Rough figures, taken from calculations and perturbed at random.

For B on Ga's site next to interstitial H in zinc-blende GaAs (F-43m), the donor ionization energy (+/0) at the approximate HSE06 level of theory is 0.89 eV.
Going by approximate PBE0, the acceptor level (0/-) below E<sub>c</sub> for Y substituting for Al (YAl) in sapphire (Al<sub>2</sub>O<sub>3</sub>) (remark: at or just beyond a band edge in HSE06) should be about 0.4 eV.
The approximate HSE06 data give the donor ionization energy (+/0) for the vacancy-Re pair (VW–ReW) in 2H-WSe<sub>2</sub> (remark: at or just beyond a band edge in HSE06) as 0.94 eV.
Approximate HSE06 triple acceptor level (2-/3-) below E<sub>c</sub> for the vacancy-Ge pair (VO–GeY) in cubic Y<sub>2</sub>O<sub>3</sub> (Ia-3, no. 206): 0.70 eV.
If approximate HSE06 is used for the N-Si pair (N<sub>i</sub>–Si<sub>Al</sub>) in wurtzite AlN, the resulting donor ionization energy (+/0) is about 3.97 eV.
